Approximate values from a learned model for real and hypothetical materials:

Compound & Space group & System & Theory & Remark & Result \\
\hline
crystalline TiZrC$_2$/a-HfO$_2$ & - & - & ML-r²SCAN & a learned potential made the glass; this method failed a lab check & eWF 4.7 eV \\
Na2MnSe3 & C2/m & (101) surface & ML-r2SCAN+rVV10 & - & surface energy per unit area 0.4 J/m^2 \\
Mg$_{35}$Se (magnesium selenide) & Pm & - & ML-r2SCANh & - & estimated electronic band gap 0.0 eV \\
Ag$_2$CrV$_2$S$_6$ (silver chromium vanadium sulfide) & C2/m & (021) facet & ML-r²SCAN & - & VBM depth below vacuum 5.6 eV \\